Cu15O2Zn15 (Pm-3m, No. 221) by ML-r2SCAN => F_vib(50 K) 31 meV per atom